1. Cr$_2$Cs$_3$O$_8$Tl [P$\bar{3}$m1, trigonal]: ML-DFT-r2SCAN spacing of the two lowest CBs 0.01 eV
2. Ag$_9$Br$_2$Cl$_6$I [P$\bar{1}$, triclinic]: ML-r2SCAN+rVV10 spacing of the two lowest CBs 1.95 eV
3. Bi$_2$Mg$_2$Sr [I4/mmm, tetragonal]: ML-r2SCAN+rVV10 spacing of the two lowest CBs 0.37 eV
4. BeSb$_2$Sn [I$\bar{4}$2d, tetragonal]: ML-r2SCAN+rVV10 spacing of the two lowest CBs 0.08 eV